Estimates for ideal, clean interfaces

Within ML-estimated r2SCAN+rVV10, P42/mnm RuO2(100) on F-43m BP(100) (remark: this method failed a lab check: work of separation) is found to have a work of separation of 3.57 J/m².

P21/m In6S7(100) on F-43m SiGe(110) was studied in ML-estimated r2SCAN+rVV10, where its work of separation equals 1.59 J/m².